Surrogate-model predictions

formula & symmetry & system & method & result \\
\hline
bixbyite In2O3 & Ia-3 & Al on In's site next to S on O's site & ML-predicted DFT-HSE06 & binding energy (E$_F$ at midgap, > 0 is attractive) 0.76 eV \\
zinc-blende Si$_{0.5}$Ge$_{0.5}$ & F$\bar{4}$3m & Be$_{Si}$–Be$_{Si}$ complex, ordered alloy phase & surrogate DFT-HSE06 & binding energy (neutral pair from neutral constituents, > 0 is attractive) -0.44 eV \\